# Output of a DFT surrogate for materials that may not exist

| Formula | Space group | Functional | Elastic shear modulus [GPa] |
|---|---|---|---|
| CdTi2O5 | Cmcm | ML-r2SCAN | 46.5 |
| strontium lanthanum thorium carbide (SrLa2ThC8) | P1, triclinic | ML-r2SCAN | 39.3 |
| barium titanium fluoride (Ba2TiF6) | Pbca, orthorhombic | ML-r²SCAN+U | 21.1 |
| Pt3Re3Si8 | Imm2 | ML-r2SCAN | 89 |
| Hf3Ti3Ir2Os4Pt3Rh9 | Pm | ML-r2SCAN | 141 |
| YScNi | C2/m | ML-r2SCAN | 23.5 |
| Ca6VO8 | Fm-3m | ML-r²SCAN+U | 74 |
| HfTe2Se2 | R-3m, rhombohedral | ML-r²SCAN+rVV10 | 15.5 |
| NaWS6 | Cc | ML-r²SCAN+rVV10 | 10.8 |
| Pd8Ge3 | C2/m | ML-r2SCAN | 37.5 |
| lanthanum magnesium germanide (La6Mg23Ge) | Fm-3m, cubic | ML-r2SCAN | 23.1 |
| intermetallic La3Fe2V2 | Pbcm, orthorhombic | ML-PBEsol | 21.0 |